Estimates, from a fitted model

# ML-estimated melting point [K]
K3LaCl6 is 939
In6As is 432
PbBr4 is 394
Rh4Al3Se is 1890
TmGaSe3 is 1305
Nd26Ru8Sn9 is 1289
Al2Fe is 1501
yttrium zirconate (Y2Zr2O7) is 2538
ordered Rb0.5Li1.5BiBr5 is 699
PCl5 is 252
Ba4MgBr3F7 is 1220
Cs3PrBr6 is 1035
Ba7Mn3ClF19 is 1284
Y3Mo7 is 1984
Fe5Sn is 1436
BaMg is 909